Estimates, from a fitted model

For each compound: ML-estimated maximum zone-centre phonon frequency [meV]; ML-estimated modulus of compression [GPa]; ML-estimated thermal expansion coefficient [ppm/K]; ML-estimated atomic volume [Å³ per atom]; ML-estimated Debye temperature [kelvins]
AgBr0.18Cl0.82 17.6 43.1 32.5 22 150
Ba4CaGa4WO14 108 89 9.8 16.0 350
As2Ca2Mn 33.7 47.7 13.8 24 300
MnO7P2 149 62 7.2 11.8 540
CuMgO2 72.0 133 12.1 9.6 570
ScAsS4 56.0 27.0 13.8 23 260
Bi1.6Fe0.4O5 90.7 97 7.5 13.7 300
GdTm2Ta3O12 103 174 8.4 12.3 410
HO5Pb2Sb [P21/c] 237 52 16.2 14.3 230
Nd2O9Rb2Se3Zr2 88.8 65 14.6 18.4 300
Br2Mo2O17W2 131 32.9 22.7 15.1 260
CuGeO6V 115 94 8.9 11.2 470
SiSe 60.2 27.1 10.1 24 240
NaLaSb2 21.9 42.1 19.5 30 220
As4DyIn3 27.7 63 8.5 26 230
Bi2S4Sn 34.7 40.2 15.2 25 200